{"compound": "CuZn(110) bonded to Ta2Si(112)", "method": "ML-r2SCAN+rVV10", "remark": "this method failed a lab check", "work of separation [J/m²]": 3.34}
{"compound": "Tl(0001) bonded to LaAlO3(11−20)", "method": "ML-r2SCAN+rVV10", "remark": "this method failed a lab check", "work of separation [J/m²]": 0.54}
{"compound": "Cu(001) bonded to MoC(10−10)", "method": "ML-r2SCAN+rVV10", "remark": "this method failed a lab check", "work of separation [J/m²]": 3.73}
{"compound": "Ag(001) bonded to LiF(110)", "method": "ML-r2SCAN+rVV10", "remark": "this method failed a lab check", "work of separation [J/m²]": 0.48}
{"compound": "Zr(0001) bonded to Sb2O3(100)", "method": "ML-r2SCAN+rVV10", "remark": "this method failed a lab check", "work of separation [J/m²]": 1.62}
{"compound": "Co(0001) bonded to Al-terminated Ti2AlN(0001)", "method": "ML-r2SCAN+rVV10", "remark": "this method failed a lab check", "work of separation [J/m²]": 3.95}
{"compound": "Ru(0001) bonded to CeO2(110)", "method": "ML-r2SCAN+rVV10", "remark": "this method failed a lab check", "work of separation [J/m²]": 1.83}
{"compound": "Ce(001) on Zr-ended CaZrO3(010) (orthorhombic perovskite structure)", "method": "ML-r2SCAN+rVV10", "remark": "this method failed a lab check", "work of separation [J/m²]": 1.85}
{"compound": "Al3Sc(111) bonded to polar orthorhombic hafnia-structured ZrO2(110)", "method": "ML-r2SCAN+rVV10", "remark": "this method failed a lab check", "work of separation [J/m²]": 1.53}
{"compound": "CuZn(110) bonded to YOF(0001)", "method": "ML-r2SCAN+rVV10", "remark": "this method failed a lab check", "work of separation [J/m²]": 0.38}
{"compound": "Be(0001) bonded to Mo-terminated Mo3Si(001)", "method": "ML-r2SCAN+rVV10", "remark": "this method failed a lab check", "work of separation [J/m²]": 3.41}
{"compound": "Pd(001) bonded to Ta2C(01−12)", "method": "ML-r2SCAN+rVV10", "remark": "this method failed a lab check", "work of separation [J/m²]": 4.65}
{"compound": "NiAl(110) bonded to Al-terminated V2AlC(0001)", "method": "ML-r2SCAN+rVV10", "remark": "this method failed a lab check", "work of separation [J/m²]": 3.08}
{"compound": "Os(0001) bonded to BeAl2O4(101)", "method": "ML-r2SCAN+rVV10", "remark": "this method failed a lab check", "work of separation [J/m²]": 1.43}
{"compound": "Zn(0001) bonded to BeO(11−20)", "method": "ML-r2SCAN+rVV10", "remark": "this method failed a lab check", "work of separation [J/m²]": 0.40}
{"compound": "TiN(001) on TiSi(001) (FeB structure)", "method": "ML-r2SCAN+rVV10", "remark": "this method failed a lab check", "work of separation [J/m²]": 1.73}
{"compound": "Pb(111) on NbSi2(11−21) (C40 structure)", "method": "ML-r2SCAN+rVV10", "remark": "this method failed a lab check", "work of separation [J/m²]": 1.44}
{"compound": "TiAl(101) bonded to LiYF4(101)", "method": "ML-r2SCAN+rVV10", "remark": "this method failed a lab check", "work of separation [J/m²]": 0.66}
{"compound": "Ni(001) bonded to NaF(001)", "method": "ML-r2SCAN+rVV10", "remark": "this method failed a lab check", "work of separation [J/m²]": 0.45}
{"compound": "Be(0001) bonded to ZnO(10−10)", "method": "ML-r2SCAN+rVV10", "remark": "this method failed a lab check", "work of separation [J/m²]": 1.63}
{"compound": "Pd(001) bonded to HfC(001)", "method": "ML-r2SCAN+rVV10", "remark": "this method failed a lab check", "work of separation [J/m²]": 3.36}
{"compound": "Cu3Au(111) bonded to NiSi(011)", "method": "ML-r2SCAN+rVV10", "remark": "this method failed a lab check", "work of separation [J/m²]": 2.81}
{"compound": "Ga(010) bonded to WO3(001)", "method": "ML-r2SCAN+rVV10", "remark": "this method failed a lab check", "work of separation [J/m²]": 0.84}
{"compound": "La(001) bonded to TiN(001)", "method": "ML-r2SCAN+rVV10", "remark": "this method failed a lab check", "work of separation [J/m²]": 1.79}
{"compound": "Ni(111) bonded to Pt2Si(101)", "method": "ML-r2SCAN+rVV10", "remark": "this method failed a lab check", "work of separation [J/m²]": 3.22}
{"compound": "CuPd(110) bonded to IrO2(100)", "method": "ML-r2SCAN+rVV10", "remark": "this method failed a lab check", "work of separation [J/m²]": 2.40}
{"compound": "Ni(001) bonded to CaZrO3(001)", "method": "ML-r2SCAN+rVV10", "remark": "this method failed a lab check", "work of separation [J/m²]": 1.74}
{"compound": "Mg(0001) bonded to MgWO4(−111)", "method": "ML-r2SCAN+rVV10", "remark": "this method failed a lab check", "work of separation [J/m²]": 1.03}
{"compound": "Cu(001) bonded to BaWO4(101)", "method": "ML-r2SCAN+rVV10", "remark": "this method failed a lab check", "work of separation [J/m²]": 0.53}
{"compound": "Zn(0001) bonded to BaF2(111)", "method": "ML-r2SCAN+rVV10", "remark": "this method failed a lab check", "work of separation [J/m²]": 0.39}
{"compound": "Pb(111) bonded to NiSi2(110)", "method": "ML-r2SCAN+rVV10", "remark": "this method failed a lab check", "work of separation [J/m²]": 1.15}
{"compound": "Fe(110) bonded to MoO3(100)", "method": "ML-r2SCAN+rVV10", "remark": "this method failed a lab check", "work of separation [J/m²]": 1.94}